Learned estimates of DFT results for materials that may not exist.

Within ML-HSEsol, Al3CaO7Y (P-1, No. 2) is found to have a predicted bandgap of 6.05 eV.
Within ML-HSE, Ir23Mo12Nb (P1, No. 1) is found to have a predicted bandgap of 0.00 eV.
SrHfGe2O7 (C2) was studied in ML-HSE, where its predicted bandgap equals 5.73 eV.
BaCoO5Y2 (C2/m, No. 12) was studied in ML-HSE, where its predicted bandgap equals 3.44 eV.
Mg17O32V6 (R-3m, No. 166) was studied in ML-HSE, where its predicted bandgap equals 4.32 eV.
Within ML-DD-r2SCANH with spin-orbit coupling, B6HgSSb3Te12 (P4/nnc, No. 126) is found to have a predicted bandgap of 1.03 eV.
pyrochlore Nd2O7Sn2 was studied in ML-HSE (remark: 4f levels left out), where its predicted bandgap equals 4.41 eV.
Cs3SbSe4 (Pnma) was studied in ML-HSE, where its predicted bandgap equals 2.56 eV.